{"compound": "Ag(111) on ReB2(10−10) (rhenium diboride structure)", "method": "ML-r²SCAN+rVV10", "remark": "this method failed a lab check", "work of interfacial separation per unit area [J/m²]": 2.74}
{"compound": "tetragonal NaGd9Tl2SO2", "space_group": "P4mm, no. 99", "method": "ML-r²SCAN+rVV10", "predicted energy gap [eV]": 0.00}
{"compound": "monoclinic K2AgYCl6", "space_group": "P21/c, no. 14", "method": "ML-r²SCAN+rVV10", "formation energy per atom [eV/atom]": -2.18}
{"compound": "orthorhombic BaMgAl2", "space_group": "Pmn21, no. 31", "method": "ML-r2SCAN", "bulk modulus B_0 [GPa]": 37.1}
{"compound": "MgCl2(0001)/GaGeTe(0001), coincidence cell 2", "method": "ML-r²SCAN+rVV10", "remark": "this method failed a lab check", "interface separation energy [J/m²]": 0.17}
{"compound": "Ag", "space_group": "P63/mmc", "system": "dilute P solute", "method": "ML-r2SCAN", "solution energy referenced to the solute's elemental chemical potential [eV]": 0.68}
{"compound": "(0001)-oriented rhombohedral Ti2Cr3Mn surface", "space_group": "R-3m, no. 166", "method": "an ML model of the study of adsorption in HSE06+D4 (starting from r²SCAN's structures)", "HSE06-D4 adsorption energy of CO [eV]": -3.41}
{"compound": "Y3Ge5 on GaN(10-10)", "method": "ML-r2SCAN", "interfacial energy γ [J/m²]": 0.47}